* KLaS2 (R-3m), Pm on La's site: ML-r²SCAN+rVV10 with HSE06 band edges (remark: further charges may be stable; 4f levels left out) (+1/0) CTL above the VBM 0.13 eV